formula & space group & system & functional & remark & result \\
\hline
BaBiSe₃ & P2₁/c & Se vacancy, in the growth that favours it most & ML-r²SCAN+rVV10 with HSE06 band edges & further charges may be stable & formation energy with Fermi level in mid gap 0.5 eV \\
Tl₃Ag₄CuCd₄In₈S₂₀ & I-4 & - & ML-r2SCAN & - & electronic permittivity by r2SCAN 7.0 \\